These calculated values have been blurred a little, so none is exact

## ferroelectric orthorhombic HfO₂, Oᵢ defect
approximate HSE06 results
remark: the host may rearrange around O_i(+2)
charge-state transition level (2+/0) referenced to the VBM: 1.05 eV